A fitted model's guesses for possibly hypothetical materials (not calculations)

According to ML-r2SCAN meta-GGA, K3ClO5 in Cmcm has an ε(0) of 6.30.
According to ML-r2SCAN meta-GGA, Mg3(GaO3)2 in C2/m has a conduction-band effective mass of 0.35 mₑ.